Predictions of a model fitted to DFT for possibly hypothetical materials (not calculations):

Compound & Theory & Result \\
\hline
orthorhombic AgCu$_{2}$PS$_{4}$(010) with a rhombohedral NaRhO$_{2}$(0001) overlayer & ML-r2SCAN+rVV10 with HSE06 band edges & valence band offset E$_{v}$(NaRhO$_{2}$) − E$_{v}$(AgCu$_{2}$PS$_{4}$) 1.08 eV \\
TiO$_{2}$(101) [P4$_{2}$/mnm] with an orthorhombic Bi$_{2}$MoO$_{6}$(120) overlayer & ML-r2SCAN+rVV10 with HSE06 band edges & valence band offset E$_{v}$(Bi$_{2}$MoO$_{6}$) − E$_{v}$(TiO$_{2}$) -0.28 eV \\
I4/mmm SnF4(001) on Pnma Ca2Sn(100) & ML-r2SCAN+rVV10 with HSE06 band edges & valence band offset E$_{v}$(SnF$_{4}$) − E$_{v}$(Ca$_{2}$Sn) -5.51 eV \\
cubic Si(111) with a hexagonal ZnO(0001)A overlayer & ML-r2SCAN+rVV10 with HSE06 band edges & valence band offset E$_{v}$(ZnO) − E$_{v}$(Si) -1.53 eV \\
cubic GaAs(100) with an orthorhombic Cu$_{2}$ZnSiS$_{4}$(110) overlayer & ML-r2SCAN+rVV10 with HSE06 band edges & valence band offset E$_{v}$(Cu$_{2}$ZnSiS$_{4}$) − E$_{v}$(GaAs) -0.88 eV \\
tetragonal HfO$_{2}$(100) with an orthorhombic Rb$_{2}$Se$_{3}$(010) overlayer & ML-r2SCAN+rVV10 with HSE06 band edges & valence band offset E$_{v}$(Rb$_{2}$Se$_{3}$) − E$_{v}$(HfO$_{2}$) 1.99 eV \\
orthorhombic SrHfO$_{3}$(010) with a tetragonal SrHCl(001) overlayer & ML-r2SCAN+rVV10 with HSE06 band edges & valence band offset E$_{v}$(SrHCl) − E$_{v}$(SrHfO$_{3}$) -0.15 eV \\
tetragonal MgTa$_{2}$O$_{6}$(101) with a rhombohedral Bi$_{2}$Te$_{3}$(0001) overlayer & ML-r2SCAN+rVV10 with HSE06 band edges & valence band offset E$_{v}$(Bi$_{2}$Te$_{3}$) − E$_{v}$(MgTa$_{2}$O$_{6}$) 2.37 eV \\
tetragonal Ba$_{2}$ZrS$_{4}$(110) with a hexagonal ScAl$_{3}$C$_{3}$(0001) overlayer & ML-r2SCAN+rVV10 with HSE06 band edges & valence band offset E$_{v}$(ScAl$_{3}$C$_{3}$) − E$_{v}$(Ba$_{2}$ZrS$_{4}$) 1.85 eV \\
tetragonal Cu$_{2}$HgGeS$_{4}$(110) with a hexagonal MoSe$_{2}$(0001) overlayer & ML-r2SCAN+rVV10 with HSE06 band edges & valence band offset E$_{v}$(MoSe$_{2}$) − E$_{v}$(Cu$_{2}$HgGeS$_{4}$) 0.26 eV \\
tetragonal Cu$_{2}$ZnGeSe$_{4}$(101) with a cubic SrO(100) overlayer & ML-r2SCAN+rVV10 with HSE06 band edges & valence band offset E$_{v}$(SrO) − E$_{v}$(Cu$_{2}$ZnGeSe$_{4}$) -1.24 eV \\
tetragonal SrWO$_{4}$(001) with a cubic MgO(100) overlayer & ML-r2SCAN+rVV10 with HSE06 band edges & valence band offset E$_{v}$(MgO) − E$_{v}$(SrWO$_{4}$) 1.89 eV \\